{"compound": "cubic MgHgSi(110) slab", "space_group": "F-43m", "method": "ML-r²SCAN", "work function [eV]": 4.01}
{"compound": "Ba2AgTeSe5", "space_group": "Cmc21", "method": "ML-HSE", "predicted E_g [eV]": 0.00}
{"compound": "GaSb/In0.5Al0.5As on InAs0.5P0.5(001)", "method": "ML-HSE06 + spin-orbit coupling", "remark": "this method failed a lab check", "ΔE_v (GaSb relative to In0.5Al0.5As) [eV]": 0.95}
{"compound": "tetragonal NiTiGe2BiSi", "space_group": "P4/nmm", "method": "ML-r2SCAN+rVV10", "bulk modulus B_0 [GPa]": 96}
{"compound": "Ru(0001)/TiO2-terminated SrTiO3(001) (cubic perovskite structure) interface", "method": "ML-r2SCAN+rVV10 with HSE06 band edges", "barrier height Φ_Bn [eV]": 0.39}
{"compound": "orthorhombic RbCo2F7", "space_group": "Cmmm", "method": "ML-r2SCAN+rVV10", "ΔH_f [eV atom⁻¹]": -2.41}
{"compound": "cubic LiCl(100) on top of tetragonal CuGaS2(101)", "method": "ML-r2SCAN+rVV10", "remark": "this method failed a lab check", "work of separation [J/m2]": 0.23}
{"compound": "orthorhombic TlYHgTe3", "space_group": "Cmcm", "system": "Y_Hg", "method": "ML-DD-RSH-CAM", "remark": "further charges may be stable", "charge-state transition level (0/-) referenced to the VBM [eV]": 1.31}
{"compound": "tetragonal BaMgSn3", "space_group": "I-4m2", "method": "ML-r²SCAN", "predicted E_g [eV]": 0.00}
{"compound": "In0.5Al0.0625Ga0.4375As/Al0.375Ga0.625P0.6875Sb0.3125 interface on GaAs(001)", "method": "ML-HSE06 + spin-orbit coupling", "remark": "this method failed a lab check", "ΔE_v (In0.5Al0.0625Ga0.4375As relative to Al0.375Ga0.625P0.6875Sb0.3125) [eV]": 0.11}
{"compound": "P213 CoSi(100) on C2/c SrSiO3(11-1)", "method": "ML-r2SCAN+rVV10", "remark": "this method failed a lab check", "work of separation [J/m2]": 0.80}
{"compound": "bcc Mo(110) on orthorhombic Ag2BaSnS4(001)", "method": "ML-r2SCAN+rVV10 with HSE06 band edges", "remark": "this method failed a lab check", "barrier height Φ_Bn [eV]": 0.98}